To the reader: each result here is what a machine-learned model estimates the named functional would give, not a calculation or measurement. Some random noise has been added.

The association energy (positive = bound) for neutral defects for an Ag(i)-C(i) pair in wurtzite BeO (P63mc), according to estimated hybrid DFT (HSE06), is 4.81 eV.
Going by estimated DFT (r2SCAN), the bulk-to-interface transfer energy (dopant energy at the best interface site minus that in the semiconductor) for one Mn atom in an interstitial position sitting between the Hf0.6Mg0.4O1.6 film and the Si(001) surface (remark: an idealized interface; a learned potential made the glass) should be about 0.2 eV.
Here the bulk-to-interface transfer energy (dopant energy at the best interface site minus that in the semiconductor) for the Mg_Ge substitutional defect located at the Ge(001)/Ta2Ni boundary (remark: an idealized interface) is given by estimated DFT (r2SCAN) as -1.7 eV.
Entry for the Sc(0001)-on-In2O3(110) (bixbyite structure) interface carrying B at a dose of 1.2e15 cm^-2 (remark: this method failed a lab check: a work of adhesion's change between two substrates): estimated r2SCAN+rVV10 work of separation (relaxed, with the impurity staying on whichever surface gives the lower energy) = 4.36 J m⁻².
The segregation energy (energy change on moving the dopant from inside the semiconductor to its most stable interface site) for substitutional C at the junction of TiSi2 (C54) and Ge(111) (remark: an idealized interface), according to estimated DFT (r2SCAN), is -1.69 eV.
The estimated hybrid DFT (HSE06) result for the E_bind (> 0 is attractive) for neutral pair from neutral constituents of a pair made of a Ge-site vacancy and Sb at the Ge position in zinc-blende SiGe (long-range-ordered alloy) is 1.6 eV.
Within estimated hybrid DFT (HSE06), the binding energy Eb (neutral pair from neutral constituents, energy released on pairing) for the Pt_Si–Cr_i complex in diamond cubic Si (Fd-3m, cubic) comes to 2.0 eV.
In estimated hybrid DFT (HSE06), the pairing energy (neutral pair from neutral constituents, energy released on pairing) associated with a complex of Re substituting for Hf and Sb substituting for O in HfSiO$_{4}$ (I4$_{1}$/amd) is 2.5 eV.
Note on the complex formed when an extra Cu atom between lattice sites joins a monovacancy with two Mg substituted in its first shell in Ge: trap binding energy (last interstitial only, all species neutral, positive if trapped) with estimated hybrid DFT (HSE06) is 1.5 eV.
